# Neural-network predictions for known or invented materials (not calculations)

When La–Ta–Si–Ti–O glass (15.2 at.% La, 12.8 at.% Ta, 4 at.% Si, 1.7 at.% Ti and 66.3 at.% O) is calculated with ML-HSE06 (remark: a learned potential made the glass), the estimated gap with tail states is 5.02 eV.
When amorphous As27Ga7Ge4S62 is calculated with ML-HSE06 (remark: a learned potential made the glass), the estimated gap without tail states is 2.58 eV.
When amorphous Sr70As21Sc9 oxide is calculated with ML-r2SCAN (remark: a learned potential made the glass), the estimated gap with tail states is 3.28 eV.
When Si–Ta–La–O glass (18.2 at.% Si, 8 at.% Ta, 7 at.% La and 66.8 at.% O) is calculated with ML-HSE06 (remark: a learned potential made the glass), the estimated gap with tail states is 5.34 eV.
We ran ML-HSE06 on Ge–Sr–Mg–O glass (17.4 at.% Ge, 16.1 at.% Sr, 7.9 at.% Mg and 58.7 at.% O) (remark: a learned potential made the glass) and found that its estimated gap with tail states is 4.69 eV.
We ran ML-HSE06 on GeTeSe glass (atomic ratio Ge:Te:Se = 10:18:72) (remark: a learned potential made the glass) and found that its estimated gap without tail states is 1.90 eV.
We ran ML-r2SCAN on amorphous Al40Y35Ta12Si13 oxide (remark: a learned potential made the glass) and found that its estimated gap with tail states is 4.22 eV.
We ran ML-HSE06 on amorphous La54Si39Al7 oxynitride with 37% N (remark: a learned potential made the glass) and found that its estimated gap with tail states is 3.89 eV.
We ran ML-r2SCAN on Si–Mg–O glass (32.89 at.% Si, 0.67 at.% Mg and 66.44 at.% O) (remark: a learned potential made the glass) and found that its estimated gap with tail states is 5.13 eV.
When GaGeAsTeSe glass (atomic ratio Ga:Ge:As:Te:Se = 10:6:25:53:6) is calculated with ML-r²SCAN+D3 (remark: a learned potential made the glass), the estimated gap without tail states is 1.06 eV.
We ran ML-r²SCAN+D3 on GeSiSbTe glass (atomic ratio Ge:Si:Sb:Te = 28:15:13:44) (remark: a learned potential made the glass) and found that its estimated gap without tail states is 1.05 eV.
When Si–Al–Ta–O glass (18.4 at.% Si, 14.5 at.% Al, 2.5 at.% Ta and 64.7 at.% O) is calculated with ML-HSE06 (remark: a learned potential made the glass), the estimated gap with tail states is 5.42 eV.
We ran ML-r2SCAN on Si–Ti–Sr–O glass (19.4 at.% Si, 12.6 at.% Ti, 2 at.% Sr and 66 at.% O) (remark: a learned potential made the glass) and found that its estimated gap with tail states is 3.26 eV.
We ran ML-HSE06 on Si–La–Ta–O glass (13.5 at.% Si, 11.1 at.% La, 9.1 at.% Ta and 66.3 at.% O) (remark: a learned potential made the glass) and found that its estimated gap with tail states is 5.33 eV.
We ran ML-r²SCAN+D3 on GeTeSe glass (atomic ratio Ge:Te:Se = 3:89:8) (remark: a learned potential made the glass) and found that its estimated gap without tail states is 0.86 eV.
When amorphous Si51Mg26Y23 oxide is calculated with ML-HSE06 (remark: a learned potential made the glass), the estimated gap with tail states is 5.62 eV.